Estimated by a model fitted to DFT

Within ML-HSE06, a nearest-neighbor pair of interstitial hydrogen and a Sn_Si substitution in 4H-SiC (remark: shallow levels aren't counted) is found to have a transition level above valence band (+1/-1) of 1.81 eV.
The La_Hf-Si_O complex in polar orthorhombic HfO2 was studied in surrogate HSE06 (remark: shallow levels aren't counted), where its ε(+5/+3) above the valence band maximum equals 2.53 eV.
Within ML-HSE06, a carbon atom occupying a silicon site paired with cadmium in place of one silicon atom in α-quartz SiO2 (remark: shallow levels aren't counted) is found to have a transition level for +1/0 relative to the VBM of 0.84 eV.
Within ML-estimated HSE06, the Ga_Al-N_O complex in corundum (Al2O3) (remark: shallow levels aren't counted) is found to have a transition level above valence band (+3/+1) of 1.05 eV.